Estimated by a model fitted to DFT

crystal; space group; case; theory; result
monoclinic HfO2; #14; Se_O-Sc_Hf pair; estimated HSE06; binding energy (positive if they attract) (Fermi level at mid-gap) 0.31 eV
β-Si3N4; -; Li_i-O_N pair; ML-HSE06; binding energy (positive if they attract) (O_N(-1) + Li_i(-1) → O_N–Li_i(-2)) 2.11 eV
β-Ga2O3; #12; La_Ga-Ge_Ga pair; ML-HSE06; binding energy (positive if they attract) (between neutral defects) 0.09 eV
Si; -; Cl_i-Al_Si pair; ML-estimated HSE06; binding energy (positive if they attract) (between neutral defects) 2.07 eV
monoclinic ZrO2; #14; Sr_Zr-Be_Zr pair; surrogate HSE06; binding energy (positive if they attract) (between neutral defects) 1.87 eV
hexagonal BN; -; F_N-C_N pair; ML-estimated HSE06; binding energy (positive if they attract) (between neutral defects) 2.53 eV
4H-SiC; #186; Ni_i-P_Si pair; ML-predicted HSE06; binding energy (positive if they attract) (Fermi level at the conduction band's bottom) 0.78 eV
quartz-type GeO2; -; Te_O-Te_O pair; surrogate HSE06; binding energy (positive if they attract) (Fermi level at the conduction band's bottom) 0.47 eV